La$_{3}$Ag$_{4}$In$_{7}$ in C2/m, No. 12 by ML-r2SCAN meta-GGA => E$_{form}$ -0.46 eV atom⁻¹
Chevrel-phase Mo$_{3}$Se$_{4}$, Mo–Se antisite pair, charge: 0 by ML-r2SCAN meta-GGA => site-exchange energy for two neighboring atoms 5.61 eV
SrSiO$_{2}$(OH)$_{2}$ in Fdd2, No. 43, neutral O vacancy defect (Vac$_{O}$), O-rich limit by ML-r2SCAN meta-GGA => energy of formation 4.35 eV
Sn (100)/phosphorene monolayer contact by ML-r²SCAN+rVV10 => unrelaxed W$_{sep}$ 0.46 J m⁻²
cubic ZnGa$_{2}$O$_{4}$ (100)/trigonal CaMg$_{2}$Sb$_{2}$ (10$\bar{1}$1) heterostructure by ML-r²SCAN+rVV10 with HSE06 band edges => valence band discontinuity ΔE$_{v}$ (positive if higher in ZnGa$_{2}$O$_{4}$) -3.92 eV
RuRh$_{4}$Pd$_{2}$ in R$\bar{3}$m, No. 166 by ML-r2SCAN meta-GGA => ħω_p 6.68 eV
AlGaAs$_{2}$ (110)–MoB interface by ML-r²SCAN with HSE06 band edges (remark: this method failed a lab check) => n-type SBH 0.72 eV
GdSeI in Cmcm, No. 63 by ML-r²SCAN+rVV10 => m$_{e}$* 2.57 m₀
AlP/AlGaP (Al fraction 0.125) heterojunction on a (110) Al$_{0.125}$Ga$_{0.875}$P substrate by ML-HSE06+SOC (remark: this method failed a lab check) => conduction band discontinuity ΔE$_{c}$ (positive if higher in Al$_{0.125}$Ga$_{0.875}$P) 0.54 eV
Na$_{5}$SbO$_{5}$ in C2/c, No. 15, T = 300 K by ML-r2SCAN meta-GGA => phonon thermal conductivity of the isotopically pure crystal 3.21 W/m-K
Cd$_{3}$GeO$_{5}$ in P4/ncc, No. 130, Ge–Cd antisite pair, charge: 0 by ML-r2SCAN meta-GGA => site-exchange energy for two neighboring atoms 2.49 eV
Ca in Im-3m, dilute Cr solute by ML-r2SCAN meta-GGA => ΔH$_{sol}$ (elemental solute reference) 1.02 eV
ZrFe$_{2}$ in Fd$\bar{3}$m, No. 227, Fe–Zr antisite pair, charge: 0 by ML-r2SCAN meta-GGA => site-exchange energy for two neighboring atoms 1.95 eV
interface between crystalline Hf$_{3}$TaC$_{4}$ and a-Al$_{2}$O$_{3}$, interfacial oxygen 4.5 nm⁻² by ML-r2SCAN meta-GGA (remark: a learned potential made the glass) => rigid work of separation 2.82 J m⁻²
SiGe (110)–YPt$_{3}$ interface by ML-r²SCAN with HSE06 band edges (remark: this method failed a lab check) => n-type SBH 0.78 eV
PaOBr2 in R3m by ML-r²SCAN+rVV10 => bulk elastic modulus 35.1 GPa